Estimates, from a fitted model

For each compound: ML-estimated Debye temperature [K]; ML-estimated thermal conductivity [W/m·K]; ML-estimated enthalpy of formation ΔH_f [eV/atom]; ML-estimated highest optical mode frequency [THz]; ML-estimated Vickers hardness [GPa]
Zn3Mg2As2O2 = 340 2.32 -1.24 14 4.58
SrIrSn (Pnma) = 210 11.2 -0.54 5.7 4.48
Mn3.4Si0.6 = 460 8.0 -0.19 11 7.4
Ni3SnN = 290 13.1 -0.17 16 4.77
Ba3O6PtZn = 320 1.26 -2.24 18 6.1
YMg2Tm9 = 190 7.5 -0.08 5.5 1.04
Co0.78Rh0.22 = 420 87 -0.02 7.7 1.88
Ru3Cs2N3 = 220 5.7 -0.08 27 4.48
AlZrF = 470 13.4 -1.98 12 5.8
As0.2P0.8 = 290 11.0 -0.04 14 4.51
Sr2NiSc2O6 = 460 2.85 -3.16 21 8.7
LaF2 = 310 13.8 -3.91 10 3.66
Rb0.7Eu0.3Fe2As2 = 240 2.34 -0.45 9.1 3.79
Cu2.68Ag0.32SbSe4 = 230 1.59 -0.21 6.7 1.81
KCe3 = 120 7.8 0.04 4.5 0.394
PtCs = 110 2.71 -0.16 6.4 1.16
Cr4ReSi3 = 530 4.90 -0.31 14 12.7
Ba0.765Sr0.085Ir4As12 = 300 4.40 -0.54 8.8 8.4
RbGd2Ag2BiS6 = 220 0.52 -1.28 8.8 1.80
Re0.53Mo0.47 = 370 31.2 0.01 5.3 5.4
Ca3S2Se3O12 = 340 1.97 -1.98 32 2.77
YAsPd = 280 2.38 -1.26 6.2 4.32
Mg0.03Tl0.97 = 80 28.4 0.01 3.4 0.235
Zr0.23Ti0.77S3 = 320 2.89 -1.33 17 3.08